Estimates, from a fitted model

Columns: ML-estimated optical refractive index; ML-estimated bandgap [eV]; ML-estimated high-frequency dielectric constant; ML-estimated thermal conductivity [W/m·K]; ML-estimated Debye temperature [kelvin]
Rb2Sn0.98Ru0.02Cl6, 1.7 3.44 2.74 0.91 150
orthorhombic BiTaTe2S8 [Pbca], 3.2 1.17 9.1 1.11 190
tetragonal SiHg2S4 [I-42m], 2.6 2.44 6.5 0.73 190
Al2Zn3Si3O12, 1.8 6.32 3.07 3.86 680
PrSi6N9, 2.2 4.34 4.54 8.5 740
Zn0.329Cu0.021Sr0.33Ba0.32F2, 1.5 5.71 2.11 1.28 320
AlAs3O9, 1.7 5.01 2.85 5.7 420
Cr2Ag4Cl2O15, 2.2 2.16 4.38 0.96 210
Bi2Ca2Rb2S3O15, 1.8 3.74 3.21 1.08 310
Cr3Zn2Rb2Se12, 2.8 1.22 6.7 0.85 170
Ag12CaBr4N2O2, 2.5 1.27 6.0 0.428 160
orthorhombic RuEuS3 [Pnma], 3.4 0.66 12.5 2.59 290
Lu3Sb2Br3O8, 1.9 3.61 3.65 3.33 260
ZnCsCl3, 1.6 6.40 2.64 0.61 150
Cu2Ba3O5, 2.5 1.31 5.9 1.93 340
MnBaSe3, 3.1 0.84 8.2 0.78 200